Learned estimates of DFT results for materials that may not exist (not first-principles results):

Calculations on the CdTe (001)/PtSn4 interface with ML-r2SCAN with HSE06 band edges (remark: this method failed a lab check) yield a barrier height ΦBn of 0.34 eV.
Calculations on Ga2SeS2(010) [Cc, no. 9] (from the bulk band edges) with ML-HSE06 hybrid DFT yield an ionisation energy of 6.44 eV.
Calculations on Sc6Zn4Cd3Te4O12 [P1, no. 1] with ML-r2SCAN meta-GGA yield a direction-averaged phonon thermal conductivity of the isotopically pure crystal at 300 K from the Boltzmann transport equation with r2SCAN of 4.0 W/(m K).
Calculations on the M'-type GdTaO4 (001)/anosovite-type Ta3N5 (001) interface, lattice match 3 with ML-r2SCAN+rVV10 (remark: this method failed a lab check) yield a work of separation per unit area of 1.66 J m⁻².
With ML-HSE06 with spin–orbit coupling, we obtain for Mg0.125Cd0.125Zn0.75O/Cd0.0625Zn0.9375O on ZnO(0001) (remark: this method failed a lab check) a band offset CBM(Cd0.0625Zn0.9375O) − CBM(Mg0.125Cd0.125Zn0.75O) of -0.02 eV.
Calculations on SiAlON glass (21.9 at.% Si, 17.9 at.% Al, 39.1 at.% O and 21.1 at.% N) with ML-HSE06 hybrid DFT (remark: a learned potential made the glass) yield a predicted band gap (tail states included) of 4.46 eV.
Calculations on Dy2GeBr2 [R-3m] with ML-HSE06+D3 (remark: 4f levels left out) yield a predicted band-gap energy of 0.49 eV.
Calculations on the cubic Pd3Sn (100)/cubic MgAu (110) interface with ML-r2SCAN+rVV10 (remark: this method failed a lab check) yield a work of separation per unit area of 2.92 J m⁻².
Calculations on tetragonal CoSn2 (101)/rhombohedral NaInS2 (10-14) with ML-r2SCAN+rVV10 with HSE06 band edges (remark: this method failed a lab check) yield a barrier height ΦBn of 0.69 eV.
With ML-HSE06 hybrid DFT, we obtain for CsAgCeS3(001) [Cmcm, no. 63] (from the bulk band edges) an ionisation energy of 5.13 eV.
With ML-r2SCAN meta-GGA, we obtain for Re6OsIn(10-10) [P-3m1, no. 164] a surface energy of 2.31 J m⁻².
Calculations on Fd-3m ScNi2(100) on Fdd2 Sr3P4(010) with ML-r2SCAN+rVV10 (remark: this method failed a lab check) yield a work of separation per unit area of 2.28 J m⁻².
With ML-r2SCAN meta-GGA, we obtain for RbLiO [Pnma, no. 62] (at a temperature of 300 K) an isotopically pure lattice thermal conductivity of 2.00 W/(m K).
Calculations on YRh5 on Ga2AsP(110) with ML-r2SCAN with HSE06 band edges (remark: this method failed a lab check) yield a barrier height ΦBn of 1.07 eV.
Calculations on the InAlAs2 (110)/NiP3 interface with ML-r2SCAN meta-GGA yield an interfacial energy σ of 0.89 J m⁻².
With ML-r2SCAN meta-GGA, we obtain for Sr2Y5Zn3In12C [Imm2, no. 44] an E_f of -0.49 eV/atom.